Co13Sc in Fm-3c
functional: ML-r2SCAN
ΔHf: -0.02 eV/atom